Values estimated by a neural network for materials that may not exist:

Compound & Symmetry & System & Theory & Remark & Ionisation energy [eV] \\
\hline
Nb$_2$P$_4$O$_{15}$ & #2 & (10-1) surface, from the bulk band edges & ML-r2SCAN & - & 9.36 \\
AuAlTeS & #9 & (010) surface, from the bulk band edges & ML-r2SCAN & - & 5.73 \\
Cs$_2$PdBi$_2$ & #63 & (110) surface, from the bulk band edges & ML-r2SCAN+rVV10 & - & 2.52 \\
Li$_2$GaRhTi$_2$O$_8$ & #36 & (100) surface, from the bulk band edges & ML-r2SCAN & - & 5.40 \\
Ba2SrO3 & Immm & (110) surface, from the bulk band edges & ML-r2SCAN & - & 3.25 \\
Ba$_3$GeO$_5$ & #140 & (112) surface, from the bulk band edges & ML-r2SCAN & - & 2.47 \\
Lu$_3$TaO$_7$ & #2 & (010) surface, from the bulk band edges & ML-HSE06 & - & 6.98 \\
MgHgSe$_2$ & #31 & (010) surface, from the bulk band edges & ML-r2SCAN & - & 6.06 \\
NiCr$_2$S$_4$ & #12 & (40-1) surface, from the bulk band edges & ML-r2SCAN & - & 5.72 \\
La$_2$ErRhS$_6$ & #14 & (11-1) surface, from the bulk band edges & ML-r2SCAN & 4f levels left out & 5.46 \\
SrCu$_3$O$_4$ & #65 & (511) surface, from the bulk band edges & ML-HSE06 & - & 5.37 \\
C$_{16}$H$_{10}$CoN$_{12}$ & #12 & (001) surface, from the bulk band edges & ML-r2SCAN & - & 5.06 \\